Within ML-r²SCAN+U, Fe6O11 (P-1) is found to have an average sound velocity of 4.14 km/s. Within ML-PBEsol+U, RuVAlO6 (P4_2nm) is found to have a position of the strongest infrared absorption band of 379 cm⁻¹. SbGe2 (Pa-3) was studied in ML-r²SCAN, where its magnetic moment per atom equals 0.000 μB per atom. Within ML-r²SCAN+rVV10, YKTe2 (R-3m) is found to have a vibrational free energy F_vib at T = 1000 K of -501 meV atom⁻¹.